Estimated by a model fitted to DFT

{"formula": "rhombohedral NaScO₂(101̄4)/hexagonal BN(0001) junction", "xc": "estimated r2SCAN+rVV10", "ideal work of separation (W_sep) [J/m²]": 0.3}
{"formula": "tetragonal SrMoO₄(001)/cubic HgF₂(100) junction", "xc": "estimated r2SCAN+rVV10", "ideal work of separation (W_sep) [J/m²]": 1.4}